ML estimates (not first-principles results):

Crystal; Symmetry; Functional; Remark; Result
a-Ge₀.₇₁Se₀.₁₈Ba₀.₀₆P₀.₀₅; -; ML-DFT (r2SCAN); a learned potential made the glass; zero-frequency dielectric constant 23
rhombohedral FO₂V; R3m; ML-r2SCAN+rVV10; -; estimated E_g 2.3 eV